Surrogate-model predictions

With ML-HSE06, we obtain for the Ge_Hf-H_i complex in zircon-type HfSiO4 a binding energy evaluated at the valence band's top of 0.14 eV.
With ML-r2SCAN, we obtain for the +2 state of Ag in interstitial configuration in ZrSiO4 (zircon-type) a migration energy of 0.23 eV.
Calculations on a nearest-neighbor pair of interstitial hydrogen and hafnium in place of one tungsten atom in 2H-WSe2 with surrogate HSE06 yield a binding energy (positive if they attract) (Hf_W(-2) + H_i(+1) → Hf_W–H_i(-1)) of 1.12 eV.
Calculations on S on F's site next to Sc on Ca's site in fluorite CaF2 with ML-estimated HSE06 (remark: shallow levels aren't counted) yield a E(-1/-2) − E_VBM of 9.06 eV.
Calculations on Zr on Si's site next to a vacancy of N in Si2N2O [Cmc21] with surrogate HSE06 yield a complex binding energy, Zr_Si(0) + v_N(0) → Zr_Si–v_N(0) of 1.42 eV.
Calculations on O on Au moving with a neighbouring V_Au in Au (fcc) with ML-predicted r2SCAN yield a rate-limiting migration barrier of 0.34 eV.
Calculations on Zr_int [+1] in Si3N4 [P63/m] (β-phase) with estimated r2SCAN yield a migration energy of 1.01 eV.
With surrogate r2SCAN, we obtain for Ni_i^+1 in LiTaO3 [R3c] (rhombohedral) a hopping barrier for long-range diffusion of 1.12 eV.
With ML-estimated HSE06, we obtain for the As_Zr-F_O complex in baddeleyite (ZrO2) a binding energy (positive if they attract) (As_Zr(-1) + F_O(+1) → As_Zr–F_O(0)) of 0.45 eV.
Calculations on the B_Y-In_Y complex in cubic Y2O3 [Ia-3] with ML-estimated HSE06 yield a binding energy (positive if they attract) (B_Y(-2) + In_Y(0) → B_Y–In_Y(-2)) of 0.61 eV.
With ML-predicted HSE06, we obtain for S at a site normally held by O and Ga on the Ge sublattice side by side in quartz-type GeO2 (remark: shallow levels aren't counted) a location of ε(+1/0) above the valence band edge of 2.2 eV.
Calculations on vanadium at an interstitial site neighboring a Sb substitutional in Si with surrogate HSE06 yield a binding energy ((Sb_{Si}–vanadium_{i}) (q = +1) formed from Sb_{Si} (q = +1) + vanadium_{i} (q = 0), positive means attraction) of 0.15 eV.
Calculations on Mg_Ta–V_Ta pair in rock-salt TaC with ML-estimated r2SCAN yield a migration barrier of 4.64 eV.
Calculations on a complex of substitutional Cl on the S sublattice and Hf on the Mo site in 2H-MoS2 with ML-predicted HSE06 yield a binding energy of the complex formed via Cl_S(+1) + Hf_Mo(-1) → Cl_S–Hf_Mo(0) of 0.96 eV.
With ML-HSE06, we obtain for Lu on Hf's site next to Mg on Hf's site in monoclinic HfO2 (remark: shallow levels aren't counted) a transition level below conduction band (0/-1) of 4.75 eV.
With estimated HSE06, we obtain for the nearest-neighbour configuration of one Sr atom in place of a host La atom and Be substituting for Al in rhombohedral perovskite LaAlO3 a fixed-charge binding energy (q = -1) of 0.06 eV.